Surrogate-model predictions

ML-predicted r2SCAN+rVV10 predicts that I-4 Zr3Te(110) on Im-3m Na(110) has an interfacial work of separation of 1.14 J/m^2.
ML-predicted r2SCAN+rVV10 predicts that a film of V2AlC (0001) on CaSnF6 (01-12) (remark: this method failed a lab check: work of separation) has an interfacial work of separation of 2.69 J/m^2.
ML-predicted r2SCAN+rVV10 predicts that a film of Nb3Ge (100) on PdGa (100) has an interfacial work of separation of 3.74 J/m^2.
ML-predicted r2SCAN+rVV10 predicts that a film of CuAlSe2 (101) on CuInS2 (101) has an interfacial work of separation of 1.26 J/m^2.
ML-predicted r2SCAN+rVV10 gives a film of BaAl2O4 (0001) on BaI2 (001) an interfacial work of separation of 0.98 J/m^2.
ML-predicted r2SCAN+rVV10 gives a film of RuAl (110) on TiSe2 (0001) an interfacial work of separation of 1.58 J/m^2.
ML-predicted r2SCAN+rVV10 predicts that Fm-3m SrS(100) on P-4m2 CdZnTe2(001) [zincblende (100)] has an interfacial work of separation of 0.67 J/m^2.
ML-predicted r2SCAN+rVV10 predicts that CuZn(110) on Ta2O5(100) (B-type pentoxide structure) (remark: this method failed a lab check: a work of adhesion's change between two substrates) has an interfacial work of separation of 0.75 J/m^2.